Machine-learning estimates, not calculations

Formula, Functional, Remark, Work of separation W_sep [J/m2]
Pnnm Pd₂B(110) covered by Pm3̄m HfRu(110), estimated r2SCAN+rVV10, -, 3.6
Pb(001) on La₂O₃(0001), estimated r2SCAN+rVV10, this method failed a lab check: a work of adhesion's change between two substrates, 0.4
Pmn2₁ WTe₂(001) covered by P6̄2m Pd₂Si(112̄1), estimated r2SCAN+rVV10, -, 0.82
P-3m1 BaMg2Sb2(0001) on P212121 BaGeO3(001), estimated r2SCAN+rVV10, -, 0.78
Fm3̄m LiF(100) covered by Fd3̄m ZnAl₂O₄(100), estimated r2SCAN+rVV10, -, 0.67
Fm-3m HoTe(100) on P6/mmm BaAg5(10-10), estimated r2SCAN+rVV10, -, 1.21
Fm-3m CoSi2(110) on Fm-3m K2O(110), estimated r2SCAN+rVV10, this method failed a lab check: work of separation, 1.17
Fm3̄m LaMg₃(100) covered by Pnma Ni₂Si(001), estimated r2SCAN+rVV10, -, 3.03
P6̄m2 TaN(101̄0) covered by Ibam Ti₆Ge₅(110), estimated r2SCAN+rVV10, -, 2.44
P3̄m1 HfSe₂(0001) covered by P3̄m1 Ti₂O(101̄0), estimated r2SCAN+rVV10, this method failed a lab check: work of separation, 1.91
P3̄m1 CaCd₂P₂(0001) covered by Fm3̄m Cs₂TeBr₆(111), estimated r2SCAN+rVV10, -, 0.42
CuAu(101) on rutile-type GeO₂(110), estimated r2SCAN+rVV10, this method failed a lab check: a work of adhesion's change between two substrates, 0.92
P4̄3m Cu₃VSe₄(110) covered by P6₃/mmc WS₂(0001), estimated r2SCAN+rVV10, -, 0.44
Pca2₁ Bi₂MoO₆(120) covered by I4/mmm Bi₂O₂Se(112), estimated r2SCAN+rVV10, -, 0.65
P3̄m1 SrMg₂Sb₂(101̄1) covered by Pm3̄m Ni₃Si(110), estimated r2SCAN+rVV10, this method failed a lab check: work of separation, 2.08
Im3̄m Cs(100) covered by Pm3̄m NiAl(110), estimated r2SCAN+rVV10, -, 0.96
R3̄m B(112̄0) covered by P6₃mc AlN(112̄0), estimated r2SCAN+rVV10, -, 2.48
C2/m BaBiO₃(010) covered by Cmcm FeAl₆(100), estimated r2SCAN+rVV10, this method failed a lab check: work of separation, 3.22
P6̄m2 WC(101̄0) covered by Pm3̄m PaIr₃(100), estimated r2SCAN+rVV10, -, 5.72
Sn(100) on Ta-ended Ta2AlC(0001) (211 MAX structure), estimated r2SCAN+rVV10, "this method has passed no lab check, and failed one on pairs that react", 3.15
Pm-3m SrTl(111) on P63/mmc Ti2GaN(0001), estimated r2SCAN+rVV10, -, 2.58
I4₁/amd TbVO₄(110) covered by C2/m CuAl(101̄), estimated r2SCAN+rVV10, this method failed a lab check: work of separation, 1.37
Ibam SiS₂(010) covered by P3̄m1 SrMg₂As₂(0001), estimated r2SCAN+rVV10, -, 0.28
R-3m Pt3Te4(0001) on P63mc BeO(10-10), estimated r2SCAN+rVV10, this method failed a lab check: work of separation, 0.35
Cmc2₁ Si₂N₂O(100) covered by Cmcm MgTi₂O₅(001), estimated r2SCAN+rVV10, -, 2.78
Pm3̄m K₃OI(110) covered by F4̄3m ZrCoBi(110), estimated r2SCAN+rVV10, -, 0.37
I41/amd Zr9S2(001) on I4/mcm Mo5Si3(100), estimated r2SCAN+rVV10, -, 4.1
Pm3̄n Nb₃Au(100) covered by Immm Nb₃B₄(001), estimated r2SCAN+rVV10, -, 4.54
Fm3̄m HfC(100) covered by Pm3̄m SrHg(110), estimated r2SCAN+rVV10, -, 1.51
P42/mmc PtS(110) on Cmcm InI(001), estimated r2SCAN+rVV10, -, 1.15
P4₂/mnm TiO₂(110) covered by R3̄m CuRhO₂(101̄4), estimated r2SCAN+rVV10, -, 2.36
Pm3̄m NiAl(110) covered by I4₁md TaP(101), estimated r2SCAN+rVV10, -, 2.84